In place of calculations or measurements, all entries below give a machine-learned model's estimate of what the named method would yield. Some random noise has been added.

In the ML-estimated r2SCAN description of the Co_i defect located at the SiGe(001)/Y3Si5 boundary (remark: an idealized interface), the segregation energy is -1.5 eV.
This section concerns a single Zn interstitial at the junction of RhGa (relaxed from COD 1540930) and Si(111) (remark: an idealized interface), whose dopant segregation energy in ML-estimated r2SCAN is -2.8 eV.
What does ML-estimated r2SCAN give for the solute segregation energy (energy with the dopant at its preferred interface site less that with it in the semiconductor) of an interstitial Sc atom in the interfacial region of Pt/Si(111) (remark: an idealized interface)? about -3.9 eV.
According to ML-estimated r2SCAN, the segregation energy (final minus initial energy as the dopant leaves the semiconductor interior for the best interface site) for Sb on the Si sublattice at the interface that Si(001) forms with CaAl2 (relaxed from COD 1010450) (remark: an idealized interface) equals about -1.26 eV.
Evaluating the interface segregation energy (lowest-energy interface site minus semiconductor bulk site) for PdSi on Ge(001) with the Zr interstitial at the interface (remark: an idealized interface) with ML-estimated r2SCAN gives about -2.6 eV.
ML-estimated r2SCAN puts the interface segregation energy for the amorphous Zr0.8Sc0.2O1.9/Ge(001) interface with interstitial H (remark: an idealized interface; a learned potential made the glass) at -1.0 eV.
This section concerns a single Bi atom replacing Si at the interface between Hf5Ge3 and Si(111) (remark: an idealized interface), whose bulk-to-interface transfer energy (dopant energy at the best interface site minus that in the semiconductor) in ML-estimated r2SCAN is -1.2 eV.
Note on a single C atom replacing Si at the junction of Er3Si5 and Si(110) (remark: an idealized interface): interfacial dopant segregation energy with ML-estimated r2SCAN is -1.0 eV.
